# Estimates from a network trained on simulations (not calculations)

compound & symmetry & theory & remark & result \\
\hline
Sn6SO11 & R-3c & ML-r²SCAN & - & energy separation between the two highest valence bands 0.002 eV \\
SrTiO3 (110) with a Cu2ZnGeSe4 (001) overlayer, coincidence cell 2 & - & ML-r²SCAN+rVV10 with HSE06 band edges & - & conduction band offset (film relative to the substrate) -0.16 eV \\
junction between Si and AlP0.5As0.5 grown on InP(001) & - & ML-HSE06 with spin–orbit coupling & - & predicted energy gap of the first layer 0.419 eV \\
BaPd (010) contact to Pb2OClF (010) & - & ML-r²SCAN+rVV10 with HSE06 band edges & this method failed a lab check & barrier height Φ_Bp 3.43 eV \\